According to ML-r2SCAN+rVV10, Ag (111) on Al2SiO5 (001) (remark: this method failed a lab check) has a work of separation W_sep of 0.68 J m⁻².
At the ML-r2SCAN+rVV10 level, Zr (0001) on YF3 (010) (remark: this method failed a lab check) shows a work of separation W_sep of 0.89 J m⁻².
At the ML-r2SCAN+rVV10 level, Rh (111) on TiSi (001) (remark: this method failed a lab check) shows a work of separation W_sep of 4.78 J m⁻².
According to ML-r2SCAN+rVV10, Ag(001) on C-ended Ti3AlC(111) (antiperovskite structure) (remark: this method failed a lab check) has a work of separation W_sep of 2.42 J m⁻².
According to ML-r2SCAN+rVV10, Sn(100) on TiSi(210) (FeB structure) (remark: this method failed a lab check) has a work of separation W_sep of 1.49 J m⁻².
At the ML-r2SCAN+rVV10 level, Na(110) on ZnO(10−10) (wurtzite structure) (remark: this method failed a lab check) shows a work of separation W_sep of 1.04 J m⁻².
At the ML-r2SCAN+rVV10 level, TiN (001) on KBr (001) (remark: this method failed a lab check) shows a work of separation W_sep of 0.32 J m⁻².
According to ML-r2SCAN+rVV10, Pb (111) on HfSi (111) (remark: this method failed a lab check) has a work of separation W_sep of 1.38 J m⁻².
According to ML-r2SCAN+rVV10, NiAl (110) on YPO4 (100) (remark: this method failed a lab check) has a work of separation W_sep of 0.72 J m⁻².
At the ML-r2SCAN+rVV10 level, Cu(001) on VSi2(11−21) (C40 structure) (remark: this method failed a lab check) shows a work of separation W_sep of 3.17 J m⁻².
According to ML-r2SCAN+rVV10, AgMg (110) on Hf-ended SrHfO3 (010) (remark: this method failed a lab check) has a work of separation W_sep of 1.13 J m⁻².
At the ML-r2SCAN+rVV10 level, Ca(001) on Mo2C(101) (ζ-Fe2N structure) (remark: this method failed a lab check) shows a work of separation W_sep of 2.25 J m⁻².